Surrogate-model predictions

Crystal; Symmetry; Case; Theory; Remark; Result
rutile TiO2; P42/mnm; nearest-neighbor pair of sulfur replacing an oxygen atom and a silver atom occupying a titanium site; ML-estimated HSE06; shallow levels aren't counted; depth of the +1/-1 level below the CBM 1.81 eV
hexagonal BN; -; complex of germanium in place of one boron atom and hafnium substituting for boron; ML-HSE06; -; binding energy of the pair in charge state +2 -0.71 eV
monoclinic HfO2; -; one N atom in an interstitial position directly beside the Hf vacancy; ML-predicted HSE06; -; complex binding energy, v_Hf(-4) + N_i(-3) → v_Hf–N_i(-7) -1.14 eV
fluorite CeO2; -; nearest-neighbor pair of a Na atom at an interstitial site and interstitial N; estimated HSE06; -; fixed-charge binding energy for N_i(+1) + Na_i(+1) → N_i–Na_i(+2) 0.22 eV
diamond; -; complex of As at a C site and an extra, interstitial F atom; estimated HSE06; -; complex binding energy, As_C(+1) + F_i(-1) → As_C–F_i(0) 0.89 eV
germanium; -; +2 state of diffusing Hf interstitials; surrogate HSE06; -; long-range migration barrier 1.58 eV
β-Si3N4; -; nearest-neighbor pair of a lithium interstitial and a silicon atom occupying a nitrogen site; surrogate HSE06; shallow levels aren't counted; +2/0 ionization level above the VBM 2.4 eV
LiTaO3; R3c; interstitial Au in charge state +3, rhombohedral; estimated r2SCAN; -; migration barrier 2.19 eV